Approximate values: calculated results with some random noise added.

According to approximate DFT-r2SCAN, the transition level above valence band (-1/-2) for a Sn-vacancy complex (V_C–Sn_C) in cubic diamond (C) equals about 3.0 eV.
Applied to a VN(100) contact to 1L GaSe, approximate r2SCAN+rVV10 gives the unrelaxed work of separation as 0.52 J/m².
For interstitial C next to interstitial H in diamond cubic Si (Fd-3m), we find the approximate DFT-HSE06 binding energy (positive if they attract) (between neutral defects) to be 2.52 eV.
The upper bound on the migration barrier (in all three dimensions) obtained with approximate DFT-r2SCAN for Asᵢ diffusion in β-Ga₂O₃ (C2/m, net charge +5) (remark: r2SCAN's barrier changed by +0.31 eV from the smaller supercell to the larger, so it may not be converged in the cell's size; In r2SCAN a form with the displaced host atom further from the guest, or the host further rearranged, lies up to 0.4 eV below the lowest compact form) is 2.07 eV.
With the approximate DFT-r2SCAN functional, the migration barrier (along [0 0 1]) for Crᵢ diffusion in polar orthorhombic HfO₂ (Pca2₁, triply positive, unpaired electrons: 3) works out to about 3.26 eV.
For a Mo–C defect pair (Mo_In–C_O) in bixbyite In₂O₃ (remark: a level of C_O–Mo_In may be missing), the binding energy (positive if they attract) (between neutral defects) expected from approximate DFT-HSE06 is about 1.6 eV.
For BiTeCl on phosphorene (remark: unreliable, as it has next to no gap), the electron barrier from the lower sheet into the upper expected from approximate r2SCAN+rVV10 with HSE06 band edges is about -1.6 eV.
As for Cᵢ diffusion in zircon-type ZrSiO₄ (I4₁/amd, doubly negative), the migration barrier (along [1 0 0]) with approximate DFT-r2SCAN comes out at 1.23 eV.
Density functional theory with approximate DFT-r2SCAN puts the migration barrier (in all three dimensions) for Brᵢ diffusion in tetragonal TiSrO₃ (I4/mcm, singly positive) (remark: The lowest form's or the saddle's largest moves, in the smaller cell and then in HSE06, add up to over 0.8 Å, so HSE06's value is less sure) at about 1.2 eV.
For a Mo–F defect pair (Mo_In–F_O) in cubic In₂O₃, we find the approximate DFT-r2SCAN lowest energy found relative to the nearest pair (charge +4, 4.03 Å apart) to be about -0.14 eV.
The value we adopt for the approximate DFT-HSE06 transition level above valence band (0/-2) of Sr on the Hf site in m-HfO₂ (remark: the host may rearrange around Sr_Hf(0)) is about 1.25 eV.
Checked the approximate r2SCAN+rVV10 with HSE06 band edges electron barrier from the lower sheet into the upper for a LaOCl/ScOBr heterobilayer and got 1.12 eV.
Checked the approximate DFT-r2SCAN free energy of segregation to grain boundaries for Ba in W at 450 K and got -3.08 eV.
Density functional theory with approximate DFT-HSE06 puts the binding energy (positive if they attract) (between neutral defects) for a N–As defect pair (N_O–As_Si) in alpha-quartz SiO₂ at 4.0 eV.
Note on the Si₀.₂₅Ge₀.₇₅/Si₀.₁₂₅Ge₀.₈₇₅ heterojunction, (001) orientation, at the in-plane lattice constant of Si₀.₂₅Ge₀.₇₅: electron barrier from the first layer into the second with approximate HSE06 + spin-orbit coupling is about 0.06 eV.
As for N on the O site in monoclinic ZrO₂ (P2₁/c), the metastable transition level below conduction band (+2/+1) with approximate DFT-HSE06 comes out at about 3.81 eV.
As for an As-vacancy complex (V_C–As_C) in diamond (C), the binding energy (positive if they attract) (As_C(+1) + v_C(-2) → As_C–v_C(-1)) with approximate DFT-r2SCAN comes out at 10.24 eV.
